Estimates, from a fitted model

For each compound: ML-estimated elastic constant C11 [gigapascals]; ML-estimated formation enthalpy [eV/atom]; ML-estimated highest phonon frequency [cm⁻¹]; ML-estimated volume per atom [Å³/atom]
Ti₂As₄PtO₁₆: 141 -1.77 1000 13.2
Ba₄Be₃BrF₁₃: 88 -3.86 840 15.6
Cr₀.₉₂₁₅As₀.₀₂₈₅O: 270 -2.01 520 10.1
Gd₂Si₂W₂O₁₃: 209 -2.97 1100 12.6
lithium chlorate: 52 -0.78 1000 12.7
Cd₂Si: 107 0.02 210 22
VIn₂: 129 -0.02 230 20
potassium calcium fluoride (Pm-3m, no. 221): 113 -3.73 370 16.8
K0.25Na0.75BrO3: 52 -0.71 820 15.7
Eu₃Al₂(GeO₄)₃: 241 -2.88 830 12.2
Mg0.9Pb0.1Ag: 93 -0.17 240 18.6
Co₀.₆₄Ni₀.₃₆ (Fm-3m, no. 225): 265 -0.03 280 11.1
Cd₃Ir: 142 -0.04 180 18.9
MgNb₃F₁₇: 41.3 -3.28 780 14.3
Ga₃Pt: 165 -0.47 240 16.8
C3Fe2: 413 0.18 1000 8.4
ZnBrF: 75 -1.85 410 19.9
Y1.88In0.12O3: 232 -3.82 630 14.7
Sr₀.₉₅Ba₀.₀₅GeO₃: 270 -2.62 780 12.2
Cd₀.₉₆Ag₀.₀₄: 84 0.00 120 21
Yb₂Zn₁₆.₃Au₀.₇: 131 -0.25 260 16.4
Zr0.95Ti0.05NbV: 154 -0.06 270 18.5
S₅O₄F₂₂: 7.6 -1.79 1200 14.4
CsSeCl3: 15.5 -1.24 340 32
K₃CdF₅: 67 -2.81 370 17.9
Ca₃ScSb₂P: 102 -1.25 310 27
LiPd₂Ga₀.₁Sn₀.₉: 137 -0.66 360 15.2
Gd₂CdNi₂: 106 -0.37 190 21
Bi₂Ag₀.₅Au₄.₅F₂₁: 42.8 -1.43 610 15.8
ZnCl: 36.8 -1.16 320 24
Hf₃GeO₈: 406 -3.38 770 10.8
hafnium phosphide: 330 -1.44 360 17.7